* cubic CdSe(110)/Sb2Se3(100): ML-r2SCAN+rVV10 interface dipole 0.5 eV
* tetragonal HfO2(100)/InGaSb2(100) [zincblende (110)]: ML-r2SCAN+rVV10 interface dipole -1.3 eV
* ScAs(100)/AlF3(10-14): ML-r2SCAN+rVV10 interface dipole -2.1 eV
* PbZrO3(001)/cubic ZnS(110): ML-r2SCAN+rVV10 interface dipole -1.7 eV
* SrN6(113)/CaF2(110): ML-r2SCAN+rVV10 interface dipole 1.3 eV
* MgAg(110)/RbI(110): ML-r2SCAN+rVV10 interface dipole 1.4 eV
* BeS(110)/LaCuO2(01-12): ML-r2SCAN+rVV10 interface dipole 1.8 eV
* I4/mcm Ta5Si3(101) on P42/m La2Pd2O5(110): ML-r2SCAN+rVV10 interface dipole 1.3 eV
* B6P(01-12)/ZnSe(110): ML-r2SCAN+rVV10 interface dipole 0.6 eV
* Pa-3 RuS2(100) on Im-3 IrP3(100): ML-r2SCAN+rVV10 interface dipole -0.5 eV
* GaP(110)/As2Te3(100): ML-r2SCAN+rVV10 interface dipole 0.5 eV
* Ca2Si(100)/rhombohedral InSe(0001): ML-r2SCAN+rVV10 interface dipole -2.1 eV
* BaO(100)/ZnO(11-20), lattice match 2: ML-r2SCAN+rVV10 interface dipole -2.5 eV
* KH(100)/Ba3V2O8(0001): ML-r2SCAN+rVV10 interface dipole 0.6 eV
* P63/mmc Mg(0001) on Pnma BeAl2O4(100): ML-r2SCAN+rVV10 interface dipole 0.8 eV
* Sb2Te3(0001)/RbNdO2(0001): ML-r2SCAN+rVV10 interface dipole 2.6 eV
* Cu2CdSiTe4(110)/CuGaSe2(101): ML-r2SCAN+rVV10 interface dipole -0.1 eV
* Ti6O(10-10)/PtO2(110): ML-r2SCAN+rVV10 interface dipole -3.6 eV
* InBi(001)/BaH2(001), lattice match 2: ML-r2SCAN+rVV10 interface dipole 1.4 eV
* Pm-3m VRh3(100) on C2/c Rb2PaF7(001), fit 2: ML-r2SCAN+rVV10 interface dipole 1.3 eV
* SrHg(100)/MgIn2S4(100): ML-r2SCAN+rVV10 interface dipole -2.0 eV
* MnIr(112)/monoclinic Al2O3(100): ML-r2SCAN+rVV10 interface dipole 0.9 eV
* Fm-3m Au(111) on Pnma SrIn2O4(100): ML-r2SCAN+rVV10 interface dipole 0.6 eV
* cubic ZnS(110)/cubic C(100): ML-r2SCAN+rVV10 interface dipole -1.3 eV
* LaN(100)/RuSb2(101): ML-r2SCAN+rVV10 interface dipole -2.2 eV
* C2/c Bi2Se3O10(110) on P63/mmc BN(0001): ML-r2SCAN+rVV10 interface dipole 0.1 eV
* I4/mmm In(110) on Cmcm TlI(010): ML-r2SCAN+rVV10 interface dipole 0.2 eV
* YGe(111)/4H SiC(0001)A, lattice match 3: ML-r2SCAN+rVV10 interface dipole -0.6 eV
* BiNbO4(010)/ZnO(10-10): ML-r2SCAN+rVV10 interface dipole -1.7 eV
* ScAl3N4(010) [wurtzite (11-20)]/MnPS3(001): ML-r2SCAN+rVV10 interface dipole 0.1 eV
* ZrW2(110)/MgF2(110): ML-r2SCAN+rVV10 interface dipole -0.1 eV
* P2/c ScTaO4(110) on Fm-3m BaF2(111): ML-r2SCAN+rVV10 interface dipole 1.3 eV